Estimated by a model fitted to DFT

Formula, Method, Remark, Ideal work of separation (W_sep) [J/m²]
tetragonal BiOBr(001) covered by TaN(10-10) [P-62m], surrogate r²SCAN+rVV10, this method failed a lab check: work of separation, 0.87
rhombohedral Ge4As2Te7(0001) covered by palmierite-type Ba3P2O8(0001), surrogate r²SCAN+rVV10, -, 0.27
orthorhombic NiGe(011) covered by orthorhombic Ni2Si(001), surrogate r²SCAN+rVV10, -, 2.93
Pca21 CoAsS(100) on F-43m GaP(100), surrogate r²SCAN+rVV10, -, 1.28
hexagonal BaAg5(11-21) covered by tetragonal Nb5Te4(100), surrogate r²SCAN+rVV10, -, 0.65
face-centered cubic Rh(110) covered by orthorhombic NiSi(111), surrogate r²SCAN+rVV10, -, 5.33
P63/mmc PtSn(10-10) on Im-3m Fe(110), surrogate r²SCAN+rVV10, -, 2.89
I-42d AgAlTe2(110) on P21/c As2Se3(010), surrogate r²SCAN+rVV10, -, 0.32